Estimates, from a fitted model

Columns: ML-estimated volume per atom [Å^3]; ML-estimated bulk modulus K [GPa]; ML-estimated Debye temperature θ_D [kelvins]
Li2AlSi2 = 16.67 57 573
CaScCuSe3 = 21.6 57 259
Sr2Ti15Sn8Os9 = 18.01 140 313
AgRbS4Sm2 = 25.4 53 239
EuBiS3 = 24.4 56 216
sodium yttrium double molybdate = 13.12 90 366
YTe2Se = 27.5 50 189
RbLuS2O8 = 14.36 38 305